Output of a DFT surrogate (not first-principles results).

Calculations on Mg7SnTe8 (space group F-43m) with ML-r²SCAN yield a 12 component of the elastic stiffness tensor in Voigt notation of 33 GPa.
Calculations on MgZr2Co3 (space group P4/mmm) with ML-r²SCAN yield an ε′(633 nm) of 8.4.
Calculations on KYAsH (space group P6_3mc) with ML-r²SCAN yield a hole effective mass mh* in the (001) plane of 0.83 mₑ.
Calculations on K6Rb9Co5Br30 (space group C2/c) with ML-r2SCAN+U+rVV10 yield a predicted smallest direct gap of 0.90 eV.